monoclinic KGd(SO4)2·H2O (space group #14), neutral oxygen monovacancy, at the O-rich extreme | ML-r²SCAN | formation energy 2.55 eV
orthorhombic Ga4Sb2O9 (space group #55) | ML-r2SCANh | predicted band gap 4.16 eV